Estimated by a model fitted to DFT

Crystal; Method; Remark; W_sep [J/m²]
chalcopyrite AgAlTe2(101) on rhombohedral KErTe2(0001); ML-estimated r²SCAN+rVV10; -; 0.27
Mo2N(100)–Be(0001) interface; ML-estimated r²SCAN+rVV10; this method has passed no lab check, and failed one on pairs that react; 3.29